Estimates, from a fitted model

For each compound: ML-estimated heat of formation [eV atom⁻¹]; ML-estimated polycrystalline shear modulus [GPa]; ML-estimated melting point T_m [K]; ML-estimated volume per atom V₀ [Å³]; ML-estimated θ_D [kelvin]
LaIn2: -0.58, 33.2, 1544, 28.3, 218
Pr3Ga2: -0.57, 23.2, 1257, 28.1, 200
Li2TiN2: -1.19, 74, 1512, 9.66, 669
Eu2Ir5F21: -2.23, 21.2, 911, 13.28, 230
CaNaO2: -2.30, 47.5, 1664, 13.20, 535
NiP2O6: -2.20, 51, 1331, 11.40, 557
Sc3Sn: -0.59, 38.1, 1891, 23.1, 312
Si2H7Cl3: -0.41, 3.76, 222, 16.44, 194
HfCl2: -1.79, 27.2, 1174, 21.2, 236
NiRh3: 0.00, 121, 1861, 13.17, 459
Ce3Hg11: -0.40, 18.5, 989, 24.3, 130
Cs2NaScF6: -3.60, 21.6, 1128, 17.62, 287
Ga3InSc: -0.41, 28.7, 957, 18.98, 254
Co10.73Mo2.27: -0.02, 96, 1606, 11.67, 472
Co3Ge: -0.13, 67, 1351, 11.36, 391
Pr3Y5: -0.07, 18.8, 1359, 33.3, 189